Calculated results with some random noise added

| formula | symmetry | system | functional | remark | result |
|---|---|---|---|---|---|
| β-Ga₂O₃ | C2/m | (N(O)–Cl(O)) defect complex | approximate HSE06 | Cl_O–N_O(+4) may not be converged | complex binding energy for (Cl(O)–N(O))⁴⁺ from Cl(O)⁺ + N(O)³⁺ (> 0 is attractive) -1.66 eV |
| c-Si | - | (Siᵢ–As(Si)) defect complex | approximate HSE06 | As_Si–Si_i(0) has rearranged away from the named sites | E(+/0) - E_VBM 0.89 eV |
| ZnO | P63mc | Br migration by the interstitial mechanism, wurtzite, charge -1 | approximate r2SCAN | - | ΔE_m for 3D migration 1.3 eV |
| ZrO2 | P21/c | Ta migration by the interstitial mechanism, monoclinic, charge +2, unpaired electrons: 1 | approximate r2SCAN | - | migration barrier height along [1 0 1] 2.8 eV |
| ferroelectric orthorhombic HfO₂ | - | (La(Hf)–Al(Hf)) defect complex | approximate HSE06 | the host may rearrange around Al_Hf–La_Hf(0) | E(0/2−) - E_VBM 1.6 eV |
| alpha-quartz SiO₂ | - | (Va(Si)–P(Si)) defect complex | approximate HSE06 | - | complex binding energy for (P(Si)–Va(Si))⁰ from P(Si)⁺ + Va(Si)⁻ (> 0 is attractive) 2.57 eV |
| 4H-SiC | P6₃mc | (Va(Si)–Cl(C)) defect complex | approximate HSE06 | - | E(+/0) - E_VBM 2.15 eV |
| rock-salt MgO | - | (Ti(Mg)–Al(Mg)) defect complex | approximate HSE06 | - | complex binding energy for (Al(Mg)–Ti(Mg))²⁺ from Al(Mg)⁺ + Ti(Mg)⁺ (> 0 is attractive) -0.63 eV |
| wurtzite BeO | P6₃mc | (Li(Be)–Li(Be)) defect complex | approximate HSE06 | - | complex binding energy for (Li(Be)–Li(Be))²⁻ from Li(Be)⁻ + Li(Be)⁻ (> 0 is attractive) -0.6 eV |
| wurtzite GaN | P6₃mc | diffusion of the Si(Ga)-Va(Ga) complex, doubly negative | approximate HSE06 | - | (0 0 1) in-plane migration barrier 3.25 eV |
| β-Si₃N₄ | - | (Mg(Si)–C(N)) defect complex | approximate HSE06 | C_N–Mg_Si can rearrange into a lower defect | complex binding energy for (C(N)–Mg(Si))⁺ from C(N)⁺ + Mg(Si)⁰ (> 0 is attractive) 1.32 eV |
| hexagonal La₂O₃ | - | (Va(O)–Ge(La)) defect complex | approximate HSE06 | - | complex binding energy for (Ge(La)–Va(O))⁻ from Ge(La)⁻ + Va(O)⁰ (> 0 is attractive) 1.3 eV |
| HfZrO4 | Pc | W on Hf's site, an ordered alloy | approximate HSE06 | some electrons of W_Hf(-3) may be the host's own | E_CBM - E(−/3−) 0.57 eV |
| 2H-MoS2 | P63/mmc | vacancy of S next to interstitial H | approximate HSE06 | - | complex binding energy for Fermi level in the middle of the gap (> 0 is attractive) 1.85 eV |
| wurtzite AlN | - | (Ti(Al)–O(N)) defect complex | approximate HSE06 | - | complex binding energy for neutral pair from neutral constituents (> 0 is attractive) 1.53 eV |
| diamond-cubic Ge | Fd-3m | C on Ge's site next to a vacancy of Ge | approximate HSE06 | - | complex binding energy for (C(Ge)–Va(Ge))⁻ from C(Ge)⁰ + Va(Ge)⁻ (> 0 is attractive) 0.14 eV |
| alpha-Al₂O₃ | R3̄c | (Va(O)–La(Al)) defect complex | approximate HSE06 | - | E(+/0) - E_VBM 4.64 eV |
| bixbyite In₂O₃ | Ia3̄ | Beᵢ diffusion, doubly positive | approximate r2SCAN | - | ΔE_m for 3D migration 1.25 eV |
| cubic Y₂O₃ | Ia3̄ | (F(O)–F(O)) defect complex | approximate HSE06 | - | complex binding energy for (F(O)–F(O))²⁺ from F(O)⁺ + F(O)⁺ (> 0 is attractive) -0.31 eV |
| AlAs | F-43m | K migration by the interstitial mechanism, zinc-blende, charge +1 | approximate r2SCAN | - | ΔE_m for 3D migration 1.29 eV |
| anatase (TiO₂) | - | (Nb(Ti)–F(O)) defect complex | approximate HSE06 | - | complex binding energy for Fermi level at the host's own trapped hole's level (> 0 is attractive) 0.04 eV |
| InGaZnO₄ | P2/m | (Fᵢ–N(O)) defect complex, alloy in an ordered configuration | approximate HSE06 | N_O–F_i(0) can rearrange into a lower defect; the host may rearrange around N_O–F_i(0); N_O–F_i can rearrange into a lower defect; F_i can rearrange into a lower defect | complex binding energy for neutral pair from neutral constituents (> 0 is attractive) 1.38 eV |
| diamond (C) | - | (Va(C)–Al(C)) defect complex | approximate HSE06 | - | complex binding energy for (Al(C)–Va(C))²⁻ from Al(C)⁻ + Va(C)⁻ (> 0 is attractive) 6.22 eV |
| ZrSiO₄ | I4₁/amd | (Hᵢ–La(Zr)) defect complex | approximate HSE06 | - | E(0/2−) - E_VBM 5.08 eV |